Rough figures, taken from calculations and perturbed at random

Task: estimate the approximate HSE06 result for substitutional sulfur on the oxygen sublattice paired with interstitial fluorine in baddeleyite-type HfO2 (remark: S_O–F_i(+6) can rearrange into a lower defect; S_O–F_i(+6) may not be converged; S_O–F_i can rearrange into a lower defect; the host may rearrange around S_O(+6); S_O(+6) may not be converged; the host may rearrange around F_i(0); F_i can rearrange into a lower defect).
Answer: binding energy (attraction positive) for S_O(+6) + F_i(0) → S_O–F_i(+6) 2.47 eV